# Neural-network predictions for materials that may not exist

formula & space group & method & formation energy with spin-orbit coupling [eV/atom] \\
\hline
CaLaPt$_4$Sn$_2$ & P-6m2 & ML-DFT-r2SCAN & -0.91 \\